- La3Zr3SbI7Cl7 (I-4): ML-r2SCAN meta-GGA gap slope with pressure -2 meV/GPa
- monoclinic Na2Bi2GeSe6 (Cc, #9): ML-r2SCAN+rVV10 gap slope with pressure -77 meV/GPa
- AgZn2AlS4 (I-4): ML-r2SCAN meta-GGA gap slope with pressure 56 meV/GPa
- monoclinic Sc2WF8 (C2/m, #12): ML-r2SCAN+U gap slope with pressure 4 meV/GPa
- monoclinic ordered CuIn0.5Al0.5S2 (C2, #5): ML-r2SCAN+rVV10 gap slope with pressure 51 meV/GPa
- monoclinic AgRhS2 (P2_1/m, #11): ML-r2SCAN meta-GGA gap slope with pressure -4 meV/GPa
- triclinic C10H22PPt (P-1, #2): ML-r2SCAN meta-GGA gap slope with pressure -18 meV/GPa
- tetragonal SrMgMnF6 (P-4m2, #115): ML-r2SCAN+U gap slope with pressure 2 meV/GPa
- monoclinic Mg3P4O13 (C2/c, #15): ML-r2SCAN meta-GGA gap slope with pressure 54 meV/GPa
- monoclinic Ca6Ti3Si3Se14 (Cc, #9): ML-r2SCAN+rVV10 gap slope with pressure -22 meV/GPa
- orthorhombic Mg2TaN3 (Cmc2_1, #36): ML-r2SCAN meta-GGA gap slope with pressure 3 meV/GPa
- monoclinic K2CuClF5 (P2_1/c, #14): ML-r2SCAN meta-GGA gap slope with pressure -14 meV/GPa
- orthorhombic LaInSe3 (Pnma, #62): ML-r2SCAN+rVV10 gap slope with pressure -5 meV/GPa
- Fr3CsCe4Te16 (I-42d): ML-r2SCAN+rVV10 gap slope with pressure -64 meV/GPa
- triclinic GaAlHgF6 (P-1, #2): ML-r2SCAN+U gap slope with pressure -25 meV/GPa
- monoclinic Sb4O5Br2 (P2_1/c, #14): ML-r2SCAN meta-GGA gap slope with pressure -36 meV/GPa
- orthorhombic SrGa2Te2S2 (Cccm, #66): ML-r2SCAN+rVV10 gap slope with pressure -35 meV/GPa
- monoclinic Ba3Al6Te2Se4S6 (P2_1/m, #11): ML-r2SCAN+rVV10 gap slope with pressure -43 meV/GPa
- Ca5Ti2N6 (P-1): ML-r2SCAN meta-GGA gap slope with pressure 26 meV/GPa
- cubic neodymium stannate (Fd-3m, #227): ML-r2SCAN+U (remark: 4f levels left out) gap slope with pressure 43 meV/GPa
- Bi2Sb2Se4SO (C2/m): ML-r2SCAN+rVV10 gap slope with pressure -94 meV/GPa
- tetragonal BaRa2YAs3 (P4/n, #85): ML-r2SCAN meta-GGA gap slope with pressure -25 meV/GPa
- monoclinic lanthanum(III) molybdate (C2/c, #15): ML-r2SCAN meta-GGA gap slope with pressure 9 meV/GPa
- trigonal Cs2LiRhI6 (P-3m1, #164): ML-r2SCAN+rVV10 gap slope with pressure -62 meV/GPa